Surrogate-model predictions

ML-estimated r²SCAN+rVV10 gives ScRh<sub>3</sub> (100) on a Li (100) substrate a work of separation of 3.03 J/m². ML-estimated r²SCAN+rVV10 predicts that Pm-3m Sc3InN(111) on Fm-3m PaN(111) has a work of separation of 3.64 J/m². ML-estimated r²SCAN+rVV10 gives Sb<sub>2</sub>TeSe<sub>2</sub> (0001) on a SiO<sub>2</sub> (001) (P4<sub>1</sub>2<sub>1</sub>2) substrate a work of separation of 0.65 J/m². ML-estimated r²SCAN+rVV10 predicts that SnSe<sub>2</sub> (0001) on a B (10-11) substrate has a work of separation of 1.81 J/m². ML-estimated r²SCAN+rVV10 gives Ir<sub>2</sub>Si (001) on a Cs<sub>2</sub>GeF<sub>6</sub> (111) substrate (remark: this method failed a lab check: work of separation) a work of separation of 0.35 J/m². ML-estimated r²SCAN+rVV10 predicts that NiO (100) on a CaZrO<sub>3</sub> (010) substrate has a work of separation of 1.88 J/m². ML-estimated r²SCAN+rVV10 gives Pb (100) on a Ba<sub>3</sub>SiO<sub>5</sub> (001) substrate (remark: this method failed a lab check: work of separation) a work of separation of 0.74 J/m². ML-estimated r²SCAN+rVV10 gives NbPd<sub>3</sub> (112) on an AlB2-type YSi<sub>2</sub> (10-11) substrate a work of separation of 2.99 J/m². ML-estimated r²SCAN+rVV10 predicts that ε-GaSe (0001) on a RbTmO<sub>2</sub> (10-11) substrate has a work of separation of 0.26 J/m². ML-estimated r²SCAN+rVV10 gives FeCo (110) on an AlP (100) substrate (remark: this method failed a lab check: work of separation) a work of separation of 2.52 J/m². ML-estimated r²SCAN+rVV10 gives Cr<sub>3</sub>C<sub>2</sub> (001) on a FeNi (100) substrate a work of separation of 4.87 J/m². ML-estimated r²SCAN+rVV10 gives Ir<sub>2</sub>Si (001) on a Cr<sub>5</sub>B<sub>3</sub> (001) substrate a work of separation of 5.28 J/m². ML-estimated r²SCAN+rVV10 predicts that Y<sub>2</sub>SiO<sub>5</sub> (001) with a Ga (010) overlayer (remark: this method failed a lab check: a work of adhesion's change between two substrates) has a work of separation of 0.92 J/m². ML-estimated r²SCAN+rVV10 gives MoSi<sub>2</sub> (101) on a Ge<sub>2</sub>As<sub>2</sub>Te<sub>5</sub> (0001) substrate (remark: this method failed a lab check: work of separation) a work of separation of 1.08 J/m². ML-estimated r²SCAN+rVV10 predicts that Fm-3m Cs2GeF6(111) on Fm-3m RbI(100) has a work of separation of 0.17 J/m². ML-estimated r²SCAN+rVV10 predicts that I4/mmm WSi2(110) on P63/mmc Zr3Al3C5(0001) has a work of separation of 2.9 J/m². ML-estimated r²SCAN+rVV10 predicts that MgAg (110) on a SnS<sub>2</sub> (0001) substrate (remark: this method failed a lab check: work of separation) has a work of separation of 1.22 J/m². ML-estimated r²SCAN+rVV10 gives Cu (100) on an YB<sub>12</sub> (100) substrate a work of separation of 3.04 J/m². ML-estimated r²SCAN+rVV10 gives Sb (0001) on a ThN (100) substrate a work of separation of 1.16 J/m². ML-estimated r²SCAN+rVV10 gives NaBr (110) on an Y<sub>3</sub>TaO<sub>7</sub> (100) substrate a work of separation of 0.82 J/m². ML-estimated r²SCAN+rVV10 gives Zr (10-11) on a CuGaS<sub>2</sub> (101) substrate (remark: this method failed a lab check: work of separation) a work of separation of 2.79 J/m². ML-estimated r²SCAN+rVV10 predicts that Nb<sub>3</sub>Ge (100) on a WO<sub>3</sub> (001) substrate (remark: this method failed a lab check: work of separation) has a work of separation of 2.88 J/m². ML-estimated r²SCAN+rVV10 predicts that PrScO<sub>3</sub> (100) on a LiBr (100) substrate has a work of separation of 0.65 J/m². ML-estimated r²SCAN+rVV10 predicts that Pd(111) on NiSi(210) (MnP structure) (remark: this method has passed no lab check, and failed one on pairs that react) has a work of separation of 3.92 J/m². ML-estimated r²SCAN+rVV10 predicts that NbRh<sub>3</sub> (100) on a KCl (100) substrate (remark: this method failed a lab check: work of separation) has a work of separation of 0.6 J/m². ML-estimated r²SCAN+rVV10 gives HfIr<sub>3</sub> (110) on a P (010) substrate (remark: this method failed a lab check: work of separation) a work of separation of 4.01 J/m². ML-estimated r²SCAN+rVV10 gives TiSe (10-10) on a Sc<sub>2</sub>Te<sub>3</sub> (001) substrate (remark: this method failed a lab check: work of separation) a work of separation of 0.48 J/m². ML-estimated r²SCAN+rVV10 gives P-3m1 MgI2(0001) on R-3m Sb2Te3(0001) a work of separation of 0.23 J/m². ML-estimated r²SCAN+rVV10 gives F-43m NdPdBi(100) on P213 RuSi(100) a work of separation of 2.65 J/m². ML-estimated r²SCAN+rVV10 gives P63/mmc AuSn(0001) on Fm-3m LaSe(100) a work of separation of 1.62 J/m². ML-estimated r²SCAN+rVV10 gives Fd-3m ZnAl2O4(110) on I-42d ZnGeAs2(110) a work of separation of 1.06 J/m². ML-estimated r²SCAN+rVV10 predicts that MnIr (110) on a CdCN<sub>2</sub> (01-12) substrate (remark: this method failed a lab check: work of separation) has a work of separation of 1.51 J/m².